Machine-learning estimates for real and hypothetical materials (not simulated directly)

ML-r2SCAN run on (10-10)-oriented Rh3CSb surface (space group P6_3/mmc, No. 194) finished: E_vac − E_F = 4.67 eV
ML-r2SCAN+rVV10 run on Cs2GeBr2Cl4 (space group I4/mmm, No. 139) finished: hole eff. mass = 1.87 m0
ML-r2SCAN with HSE06 band edges run on MoFeO4 (space group C2/m, No. 12), vacant molybdenum site, at the chemical potential limit most favorable to the defect (remark: further charges may be stable) finished: formation energy with the Fermi level at midgap = 3.22 eV
ML-PBEsol run on GaNb3C2 (space group P6_3/mmc, No. 194) finished: room-temperature resistivity = 44.0 μΩ·cm
ML-r2SCAN run on EuTl3Ge2AsPd8 (space group R32, No. 155) finished: shear modulus = 23.1 GPa
ML-r2SCAN+rVV10 run on rhombohedral LaCuO3(01-12)/hexagonal TlInS2(0001) interface (remark: this method failed a lab check) finished: separation work = 1.16 J/m^2
ML-r2SCAN run on (100)-oriented Al5Co2Ag4 surface (space group C2/m, No. 12) finished: E_vac − E_F = 4.32 eV
ML-r2SCAN+rVV10 with HSE06 band edges run on film of hexagonal MnTe(10-12) on cubic Ag3PO4(110) finished: E_v(MnTe) - E_v(Ag3PO4) = 1.42 eV
ML-r2SCAN+rVV10 run on Cu3Au(111) on NbC(001) (rock salt structure) (remark: this method failed a lab check) finished: ideal work of separation (W_sep) = 2.16 J/m^2
ML-r2SCAN run on Bi2Se2Te (space group R-3m, No. 166) finished: shear modulus = 15.1 GPa
ML-r2SCAN run on Zr2SnSiSe2 (space group Immm) finished: predicted E_g = 0.00 eV
ML-r2SCAN+D3 run on amorphous S70Ga22Te8 (remark: a learned potential made the glass) finished: formation energy E_f = -0.28 eV atom⁻¹
ML-r2SCAN run on largely disordered LuTi on amorphous Al2O3 (remark: a learned potential made the glass) finished: unrelaxed work of separation = 4.68 J/m^2
ML-HSE06 run on TcVO2F8 (space group F222), (117) surface, from the bulk band edges finished: ionization potential (IP) = 11.10 eV
ML-r2SCAN run on TiHfSi (space group P4/nmm, No. 129), paired Ti-on-Hf and Hf-on-Ti antisites, charge: 0 finished: close anti-site pair energy = 0.58 eV
ML-HSE06+SOC run on SiGe (Ge fraction 0.375)/In0.125Al0.4375Ga0.4375As heterojunction (substrate: GaAs(110)) (remark: this method failed a lab check) finished: E_v(Si0.625Ge0.375) - E_v(In0.125Al0.4375Ga0.4375As) = 0.34 eV